Estimated by a model fitted to DFT

compound; space group; case; functional; remark; result
HfO2; Pca21; substitutional N on the O sublattice diffusing with a O vacancy with charge -1, polar orthorhombic; ML-r2SCAN; -; diffusion barrier 2.55 eV
AlAs; F-43m; Se_As–V_As complex, q = -2, zinc-blende; ML-estimated r2SCAN; -; rate-limiting migration barrier 2.95 eV
β-Ga2O3; -; As atom occupying an O site next to Cl at an O site; ML-predicted HSE06; shallow levels aren't counted; charge transition level (+2/+1) below the conduction band minimum 2.04 eV
WSe2; P63/mmc; Ga on interstitial sites with charge -1, bulk 2H; estimated r2SCAN; -; activation energy for migration 1.31 eV
ZnO; P63mc; diffusing Mn interstitials with charge +4, wurtzite; ML-predicted r2SCAN; -; migration energy 1.29 eV
diamond cubic Si; Fd-3m; Cl at an interstitial site immediately neighbouring one Li atom in an interstitial position; estimated HSE06; -; pair binding energy at total charge 0 0.68 eV
4H-SiC; P63mc; Sc on C's site next to vanadium (V, which isn't a vacancy) on Si's site; ML-predicted HSE; shallow levels aren't counted; trap level Et − Ev (0/1-) 2.22 eV
SiO2; -; interstitial Cu atom in charge state -1, α-quartz; ML-estimated r2SCAN; -; hopping barrier for long-range diffusion 0.22 eV